Surrogate-model predictions

Task: estimate the estimated r2SCAN+rVV10 result for Im-3m Mo(110) on I4/mcm Co2B(211).
Answer: ideal work of separation (W_sep) 5.11 J m⁻²

Task: estimate the estimated r2SCAN+rVV10 result for LiZnN(100) with a RhTe(10-10) overlayer (remark: this method failed a lab check: work of separation).
Answer: ideal work of separation (W_sep) 0.9 J m⁻²

Q: What does estimated r2SCAN+rVV10 give for Sr3V2O8(0001) with a MnPt(101) overlayer (remark: this method failed a lab check: work of separation)?
A: The ideal work of separation (W_sep) is 1 J m⁻².

Task: estimate the estimated r2SCAN+rVV10 result for InBi(001) with a Ni2Si(001) overlayer.
Answer: ideal work of separation (W_sep) 1.35 J m⁻²

Q: What does estimated r2SCAN+rVV10 give for P63/mmc Zr(10-10) on Fm-3m ZrO2(111) (remark: this method failed a lab check: work of separation)?
A: The ideal work of separation (W_sep) is 1.86 J m⁻².

Task: estimate the estimated r2SCAN+rVV10 result for CuCl(110) with a ZrS(001) overlayer (remark: this method failed a lab check: work of separation).
Answer: ideal work of separation (W_sep) 0.53 J m⁻²

Q: What does estimated r2SCAN+rVV10 give for Y2BiO2(103) with a V8N(100) overlayer?
A: The ideal work of separation (W_sep) is 2.61 J m⁻².

Q: What does estimated r2SCAN+rVV10 give for Ni3C(01-12) with a Fe(110) overlayer?
A: The ideal work of separation (W_sep) is 4.3 J m⁻².

Q: What does estimated r2SCAN+rVV10 give for YPt3(110) with a TiN(100) overlayer?
A: The ideal work of separation (W_sep) is 2.76 J m⁻².

Task: estimate the estimated r2SCAN+rVV10 result for ε-GaSe(0001) with a Ti6O(0001) overlayer (remark: this method failed a lab check: work of separation).
Answer: ideal work of separation (W_sep) 2.11 J m⁻²

Task: estimate the estimated r2SCAN+rVV10 result for Sb2Se3(101) with an orthorhombic BaTiO3(010) overlayer.
Answer: ideal work of separation (W_sep) 0.52 J m⁻²

Q: What does estimated r2SCAN+rVV10 give for TaTe4(100) with a TaSe3(001) overlayer?
A: The ideal work of separation (W_sep) is 0.32 J m⁻².